Formula & Functional & Dens. [g cm⁻³] \\
\hline
a-Si$_{15}$Se$_{67}$S$_{18}$ & an ML model of a learned potential & 3.25 \\
amorphous As26Si7S67 & an ML model of a learned potential & 2.51 \\
amorphous Si51Ta49 oxide & an ML model of a learned potential & 4.46 \\
amorphous Te28Ga6As16Se50 & an ML model of a learned potential & 4.79 \\
a-Si$_{0.78}$Mg$_{0.22}$O$_{1.339}$N$_{0.294}$ & an ML model of a learned potential & 2.53 \\
amorphous Si73Ta27 oxynitride with 14% N & an ML model of a learned potential & 3.71 \\
a-(MgO)$_{0.773}$(Al$_2$O$_3$)$_{0.227}$ & an ML model of a learned potential & 2.91 \\
a-Ge$_{21}$As$_{27}$Te$_{52}$ & an ML model of a learned potential & 5.19 \\
a-Si$_{0.45}$Al$_{0.23}$Sr$_{0.17}$Ta$_{0.15}$O$_{1.28}$N$_{0.34}$ & an ML model of a learned potential & 3.89 \\
amorphous S82Ti18 oxynitride with 28% N & an ML model of a learned potential & 3.23 \\
amorphous Ge69Al31 oxide & an ML model of a learned potential & 3.20 \\
a-(SiO$_2$)$_{0.701}$(Al$_2$O$_3$)$_{0.299}$ & an ML model of a learned potential & 2.44 \\